monoclinic Sr<sub>3</sub>B<sub>2</sub>As<sub>4</sub> (space group C2/c, monoclinic); ML-r2SCAN+rVV10; effective mass of electrons: 0.79 m_0
amorphous Hf59Al19Ge15Y7 oxide; ML-r2SCAN+rVV10 (remark: a learned potential made the glass); E<sub>form</sub>: -3.35 eV atom⁻¹
tetragonal ScInP<sub>2</sub> (space group I-42d, tetragonal); ML-HSE06+D3; predicted bandgap: 2.24 eV
52SrO–24MgO–24SiO<sub>2</sub> glass (mol%); ML-r²SCAN (remark: a learned potential made the glass); predicted energy gap including band tails: 3.72 eV
Li2MgHfO4 (space group P-4m2); ML-r²SCAN; optical dielectric constant: 3.65
hexagonal CsPdIO<sub>6</sub> (space group P6<sub>3</sub>22, hexagonal); ML-r²SCAN; effective mass of holes: 8.0 m_0
Ba3Al4O9 (space group P-31c), Mg on Ba's site, in the growth that favours it most; ML-r2SCAN with HSE06 band edges (remark: further charges may be stable); formation energy with the Fermi level at midgap: 1.66 eV
hexagonal La<sub>3</sub>CuGeS<sub>7</sub> (space group P6<sub>3</sub>, hexagonal), B<sub>Ge</sub>; ML-HSE (remark: further charges may be stable); ε(0/−) − E<sub>v</sub>: 0.33 eV
Hf2Si on AlP(001); ML-r²SCAN; interfacial energy σ: 0.81 J/m²
monoclinic Sn<sub>4</sub>SeS<sub>7</sub> (space group C2/m, monoclinic); ML-HSE; E<sub>f</sub>: -0.42 eV atom⁻¹
triclinic Ge<sub>7</sub>Si<sub>25</sub> (space group P1, triclinic), Sb<sub>Ge</sub>; ML-r2SCAN with HSE06 band edges (remark: further charges may be stable); ε(0/−) − E<sub>v</sub>: 1.35 eV
orthorhombic YbCo<sub>2</sub>Al<sub>8</sub> (space group Pbam, orthorhombic), (100) face; an ML model of the study of adsorption in HSE06+D4 (starting from r2SCAN's structures); CO adsorption energy (HSE06+D4): -2.08 eV
Al<sub>0.66</sub>B<sub>0.34</sub>O<sub>0.766</sub>N<sub>0.49</sub> glass; ML-r2SCAN+rVV10 (remark: a learned potential made the glass); density: 2.80 g/cm³
ML PtTe<sub>2</sub> contacted by AuIn<sub>2</sub>(111); ML-r2SCAN+rVV10 with HSE06 band edges (remark: this method failed a lab check); electron barrier height: 0.70 eV
Si<sub>0.54</sub>Al<sub>0.31</sub>Zr<sub>0.08</sub>Ca<sub>0.07</sub>O<sub>0.851</sub>N<sub>0.616</sub> glass; ML-r²SCAN (remark: a learned potential made the glass); static relative permittivity: 9.1
rhombohedral Ca<sub>2</sub>Pd<sub>3</sub>Si (space group R-3m, rhombohedral); ML-r²SCAN; electrical resistivity at 300 K: 12.9 μΩ·cm
WGe<sub>2</sub> on a β-Ga<sub>2</sub>O<sub>3</sub>(001) substrate; ML-r²SCAN; interfacial energy σ: 1.77 J/m²
BaTiO<sub>3</sub>–Ag<sub>0.5</sub>Na<sub>0.5</sub>TaO<sub>3</sub> heterointerface (substrate: BaGeO<sub>3</sub>(001)); an ML model of a dielectric-dependent hybrid+SOC (remark: this method failed a lab check); valence-band offset (first layer minus the second layer): -0.14 eV
Pt<sub>3</sub>Ga on a ZnO(000-1) substrate; ML-r2SCAN with HSE06 band edges (remark: this method failed a lab check); electron barrier height: 0.17 eV
K3Bi (space group P63/mmc); ML-HSE; optical dielectric constant: 6.87
monoclinic C<sub>28</sub>H<sub>18</sub>Cl<sub>4</sub>HgF<sub>2</sub>N<sub>2</sub>O<sub>2</sub> (space group C2, monoclinic); ML-r2SCAN+rVV10; effective mass of holes: 10.1 m_0
orthorhombic LiZr<sub>2</sub>Sc<sub>2</sub>Tl<sub>2</sub>Au<sub>3</sub> (space group C222<sub>1</sub>, orthorhombic); ML-r²SCAN; effective mass of electrons: 0.88 m_0
tetragonal Mg<sub>11</sub>Hg<sub>3</sub>As<sub>2</sub>O<sub>19</sub> (space group I4, tetragonal), Ni<sub>Mg</sub>, in the growth limit that most favours this defect; ML-r2SCAN with HSE06 band edges (remark: further charges may be stable); formation energy with the Fermi level at midgap: 0.18 eV
4H-type SiC(11−20)–Pt<sub>3</sub>Sn(111) interface; ML-r2SCAN+rVV10 (remark: this method failed a lab check); ideal work of separation: 3.04 J/m²
BaGe<sub>0.25</sub>Hf<sub>0.75</sub>O<sub>3</sub>–LaY<sub>0.5</sub>Al<sub>0.5</sub>O<sub>3</sub> heterointerface (substrate: La<sub>0.5</sub>Bi<sub>0.5</sub>Ga<sub>0.75</sub>In<sub>0.25</sub>O<sub>3</sub>(001)); an ML model of a dielectric-dependent hybrid+SOC (remark: this method failed a lab check); conduction-band offset (second layer minus the first layer): 1.13 eV
cubic YIr<sub>2</sub>(111)/tetragonal ZnF<sub>2</sub>(101) stack; ML-r2SCAN+rVV10 (remark: this method failed a lab check); ideal work of separation: 2.39 J/m²
Ag2IrF6 (space group P42/mnm); ML-HSE; predicted bandgap: 1.83 eV
orthorhombic NaZn<sub>2</sub>(SeO<sub>3</sub>)<sub>2</sub>(OH) (space group Pnma, orthorhombic); ML-r²SCAN; E<sub>f</sub>: -1.30 eV atom⁻¹
cubic TiAuGa (space group F-43m, cubic); ML-r²SCAN; bulk modulus K: 130 GPa
amorphous As5Ge6Si6Se83; an ML model of a learned potential; density: 3.88 g/cm³
monoclinic B<sub>2</sub>Si<sub>2</sub>O<sub>7</sub> (space group C2/c, monoclinic), neutral V<sub>O</sub>, at the O-rich extreme; ML-r²SCAN; E<sub>form</sub>: 5.63 eV
cubic Cr<sub>6</sub>Al<sub>2</sub>H (space group Fm-3m, cubic); ML-r²SCAN; bulk modulus K: 97 GPa